1. amorphous Fe72Al28: ML-DFT (r2SCAN) (remark: a learned potential made the glass; the modulus is about 15% above a fully relaxed glass's) Young's modulus 140 GPa
2. cubic LaMg2(111) covered by hexagonal YCuO2(11-20): ML-r2SCAN+rVV10 (remark: this method failed a lab check) W_sep 1.97 J m⁻²
3. PtTe2 on 6H-SiC(000-1): ML-r2SCAN with HSE06 band edges (remark: this method failed a lab check) E_c − E_F at the interface 1.37 eV
4. Cr(110)/PbI2 monolayer junction: ML-r2SCAN+rVV10 with HSE06 band edges (remark: this method failed a lab check) E_c − E_F at the interface 1.04 eV
5. Fe(110) on top of SnO2(101): ML-r2SCAN+rVV10 with HSE06 band edges E_c − E_F at the interface -0.20 eV
6. Rh2Ni4GaSi (R-3m), (01-18) surface plane: ML-DFT (r2SCAN) E_vac − E_F 4.89 eV
7. Pd2Si/SiGe(110) Schottky contact: ML-DFT (r2SCAN) interfacial energy per unit area (γ_int) 0.96 J m⁻²
8. MgAlZn3Pd24Au3 (Pc), (1 0 0) surface plane: ML-DFT (r2SCAN) surface energy σ 1.55 J m⁻²
9. 1T-TaSe2/SnS monolayer junction: ML-r2SCAN+rVV10 unrelaxed work of separation W_sep 0.36 J m⁻²
10. Sr3Fe2O6 (I4/mmm), neutral V_O, O-rich chemical potentials: ML-DFT (r2SCAN) defect formation energy 4.24 eV
11. Ni3Ta2O8 (P-1), nickel vacancy hopping, ion charge: 2, path: the easiest: ML-HSE06 on a learned potential's paths migration energy barrier 1.35 eV
12. Na2MnF4 (I4/mmm): ML-hybrid DFT (HSE06) electronic part of the relative permittivity (ε_el) 1.98